Estimated by a model fitted to DFT

Crystal & Theory & Remark & Work of separation per unit area [J m⁻²] \\
\hline
TiSi2(010) (Cmcm)/DyH2(110) (Fm-3m) interface & ML-estimated r2SCAN+rVV10 & - & 2.3 \\
ZrSiS(001) (P4/nmm)/C(110) (Fd-3m) interface & ML-estimated r2SCAN+rVV10 & this method failed a lab check: work of separation & 1.5 \\